ML estimates for possibly hypothetical materials (not simulated directly)

compound	method	remark	Schottky barrier to the conduction band [eV]
P6/mmm BaAg5(0001) on I-42d CuInSe2(110)	ML-r2SCAN+rVV10 with HSE06 band edges	this method failed a lab check	-0.02
Nb(110) [Im$\bar{3}$m]/BAs(111)B [F$\bar{4}$3m] Schottky contact, coincidence cell 2	ML-r2SCAN+rVV10 with HSE06 band edges	this method failed a lab check	1.10
La(111) [Fm$\bar{3}$m]/ScPdSb(100) [F$\bar{4}$3m] Schottky contact	ML-r2SCAN+rVV10 with HSE06 band edges	this method failed a lab check	0.37
C2/m NbAs2(20-1) on Fm-3m NaF(100)	ML-r2SCAN+rVV10 with HSE06 band edges	this method failed a lab check	4.81